Output of a DFT surrogate for possibly hypothetical materials (not first-principles results):

| Crystal | Symmetry | Method | m_e* [m_e] |
|---|---|---|---|
| N18Li10F8 | P-1 | ML-r2SCAN+rVV10 | 4.6 |
| Na3Ga3Te2O12 | R-3c | ML-DFT (r2SCAN) | 0.37 |